crystal & functional & remark & gravimetric density [g cm⁻³] \\
\hline
amorphous Bi60Cu40 & ML-r²SCAN & a learned potential made the glass & 9.01 \\